Surrogate-model predictions

InGaZnO4 [P2/m], La on In's site next to Si on Ga's site, an ordered alloy / ML-HSE06 / binding energy with the Fermi level at the valence band's top: -0.01 eV
cubic BN, C at an interstitial site adjacent to a single Mn interstitial / estimated HSE06 (remark: shallow levels aren't counted) / ε(0/-1) above the valence band maximum: 4.29 eV
monoclinic HfO2, N replacing an O atom next to substitutional P on the O sublattice / estimated HSE06 / binding energy (positive if they attract) (Fermi level at the host's own trapped hole's level): -3.4 eV
CuAu-I ordered InGaAs2, Sn at a site normally held by In with the O_As substitutional defect as its nearest neighbour, an ordered alloy / surrogate HSE06 / binding energy (positive if they attract) (O_As(+1) + Sn_In(+1) + 2 e⁻ → O_As–Sn_In(0)): 0.25 eV
wurtzite ZnO [P63mc], Mo_Zn-Zr_Zn complex / surrogate HSE06 (remark: shallow levels aren't counted) / ε(+3/+2) referenced to the valence band edge: 1.98 eV
wurtzite GaN, Si on N's site next to interstitial Na / ML-HSE06 / binding energy (positive if they attract) (Si_N(-1) + Na_i(+1) → Si_N–Na_i(0)): 0.73 eV
AlN [P63mc], C(i) [0], wurtzite / estimated HSE06 / hopping barrier for long-range diffusion: 1.69 eV
4H-SiC, nearest-neighbour configuration of an extra F atom between lattice sites and the As_C substitutional defect / surrogate HSE06 / binding energy for E_F pinned at the valence band's top: -0.36 eV
silicon, 1NN complex of a single As atom replacing Si with the Li interstitial / estimated HSE06 / binding energy associated with As_Si(+1) + Li_i(+1) → As_Si–Li_i(+2): -0.47 eV
rutile GeO2, N on O's site next to interstitial Mn / ML-predicted HSE06 / binding energy (positive if they attract) (Fermi level at the conduction band's bottom): 0.69 eV
HfZrO4 [Pc], sulfur replacing an oxygen atom paired with substitutional silicon on the zirconium sublattice, an ordered alloy / surrogate HSE06 (remark: shallow levels aren't counted) / thermodynamic charge transition level (+8/+6) from the valence band: 0.64 eV
zinc-blende InP [F-43m], 1NN complex of the B_In substitutional defect with substitutional F on the P site / ML-predicted HSE06 / energy lowering upon pairing, B_In(0) + F_P(+2) → B_In–F_P(+2): 0.69 eV